Estimated by a model fitted to DFT

{"formula": "4H-silicon carbide", "case": "diffusion of the Cd_Si-V_Si complex, singly negative", "xc": "ML-estimated r²SCAN", "migration barrier [eV]": 3.59}
{"formula": "θ-alumina", "case": "diffusion of the P_O-V_O complex, singly negative", "xc": "surrogate HSE", "migration barrier [eV]": 4.46}
{"formula": "WC-type tantalum nitride", "case": "diffusion of the C_Ta-V_Ta complex", "xc": "ML-estimated r²SCAN", "migration barrier [eV]": 3.76}
{"formula": "CdTe", "sg": "F-43m", "case": "S migration by the interstitial mechanism, zinc-blende, charge -2", "xc": "surrogate r²SCAN", "migration barrier [eV]": 1.06}
{"formula": "bulk 2H-tungsten disulfide", "case": "hafnium interstitial migration, doubly positive", "xc": "ML-HSE", "migration barrier [eV]": 1.63}
{"formula": "bcc niobium", "case": "diffusion of the Ge_Nb-V_Nb complex", "xc": "estimated r²SCAN", "migration barrier [eV]": 1}
{"formula": "zincblende zinc selenide", "case": "cobalt interstitial migration, singly positive", "xc": "surrogate r²SCAN", "migration barrier [eV]": 0.38}
{"formula": "wurtzite beryllium oxide", "case": "chromium interstitial migration, doubly positive", "xc": "ML-r²SCAN", "migration barrier [eV]": 1.77}